Estimated by a model fitted to DFT

At the ML-predicted r2SCAN+rVV10 level, P213 RhSi(111) on Pnma HfSi(001) shows a work of separation of 4.1 J/m².
According to ML-predicted r2SCAN+rVV10, Zn(0001) deposited on TiSi-ended Ti5Si3(0001) (remark: this method has passed no lab check, and failed one on pairs that react) has a work of separation of 2.2 J/m².
At the ML-predicted r2SCAN+rVV10 level, a film of Ti2O3(0001) on Ti(0001) shows a work of separation of 3.6 J/m².
According to ML-predicted r2SCAN+rVV10, a film of LiI(100) on Na2PtO2(001) has a work of separation of 0.4 J/m².
According to ML-predicted r2SCAN+rVV10, NiAl(110) deposited on InTaO4(−111) (remark: this method failed a lab check: a work of adhesion's change between two substrates) has a work of separation of 1.3 J/m².
At the ML-predicted r2SCAN+rVV10 level, a film of TiSi(110) on SrMg(110) shows a work of separation of 1.8 J/m².
According to ML-predicted r2SCAN+rVV10, P42/mnm SnO2(101) on Ibam SiS2(100) has a work of separation of 0.3 J/m².
According to ML-predicted r2SCAN+rVV10, a film of MgB9N(0001) on rhombohedral MoS2(0001) has a work of separation of 0.7 J/m².